# Output of a DFT surrogate for known or invented materials (not calculations)

ML-r2SCAN+U run on CuMnF6 (copper manganese fluoride) (P-1, No. 2) (remark: without LO-TO splitting) finished: highest zone-center phonon frequency = 637 cm-1
ML-r2SCAN+rVV10 with HSE06 band edges run on P-31m Li2ZrF6(10-10) on Ibam SiSe2(110) finished: valence offset (film less substrate) = -4.32 eV
ML-r2SCAN meta-GGA run on NaMgAlH6 (sodium magnesium aluminum hydride) (P-1, No. 2) finished: hole mass = 1.45 m_e
ML-r2SCAN+rVV10 with HSE06 band edges run on Ge(111) with a CuCl(110) overlayer finished: valence offset (film less substrate) = -1.14 eV
ML-r2SCAN with HSE06's shift run on glassy indium-antimony-tellurium (20 at.% In, 6 at.% Sb and 74 at.% Te) (remark: a learned potential made the glass; this method failed a lab check) finished: predicted Tauc gap = 0.72 eV
ML-r2SCAN meta-GGA run on amorphous Ge51Sc49 (remark: a learned potential made the glass) finished: density = 4.86 g/cm³
ML-r2SCAN meta-GGA run on Zr4PtAl (I422), (332) surface finished: work function = 3.90 eV
ML-GGA-PBEsol run on intermetallic TaGa2(20-1) surface (C2/m, No. 12) finished: work function = 4.54 eV
ML-r2SCAN meta-GGA run on intermetallic Sc2RhCuAl4(001) surface (Amm2, No. 38) finished: surface energy = 1.68 J/m2
ML-RPBE run on intermetallic TiV2Fe3(110) surface (P4/mmm, No. 123) finished: adsorption energy of CO by RPBE = -2.00 eV
ML-r2SCAN meta-GGA run on glassy Si19.6Al10.2Ge5.3O65 (remark: a learned potential made the glass) finished: static dielectric constant = 4.95
ML-r2SCAN meta-GGA run on Ca4Be3Si3O12S (P-43n, No. 218) (remark: without LO-TO splitting) finished: highest zone-center phonon frequency = 1043 cm-1